Estimated by a model fitted to DFT

We ran ML-estimated r2SCAN+rVV10 on R-3c ScBO3(10-14) on P4mm BaTiO3(210) and found that its separation work is 1.12 J/m². When a scandium trialuminide (110)/cesium fluoride (100) junction is calculated with ML-estimated r2SCAN+rVV10 (remark: this method failed a lab check: work of separation), the separation work is 0.69 J/m².